Estimated by a model fitted to DFT

Q: What does estimated HSE06 give for Fe in place of one Si atom paired with Sn in place of one Si atom in quartz (SiO2) (P3221)?
A: The energy gain upon Fe_Si(-1) + Sn_Si(0) → Fe_Si–Sn_Si(-1) is 0.03 eV.

Q: What does ML-estimated HSE06 give for substitutional Mn on the Cd site next to interstitial F in zinc-blende CdTe?
A: The energy gain upon Mn_Cd(+1) + F_i(-1) → Mn_Cd–F_i(0) is 0.47 eV.